# Predictions of a model fitted to DFT for possibly hypothetical materials (not calculations)

When monolayer h-BN on Y(10-10) is calculated with ML-r²SCAN+rVV10 with HSE06 band edges (remark: this method failed a lab check), the ΦBn is 1.41 eV.
We ran ML-HSE06 + SOC on a Ga0.9375Al0.0625N/ZnO heterostructure, pseudomorphic on Al0.5Ga0.5N(0001) (remark: this method failed a lab check) and found that its hole barrier from Al0.0625Ga0.9375N into ZnO is -0.16 eV.